Machine-learning estimates, not calculations

With ML-r2SCAN+rVV10, we obtain for a cubic TiW (100) [bcc (100)]/cubic MgS (100) stack (remark: this method failed a lab check: work of separation) a work of interfacial separation of 1.56 J m-2.

With ML-r2SCAN+rVV10, we obtain for Ce (111) on corundum-structured Ga₂O₃ (112̄0) (remark: this method failed a lab check: a work of adhesion's change between two substrates) a work of separation (WoS) of 2.75 J m-2.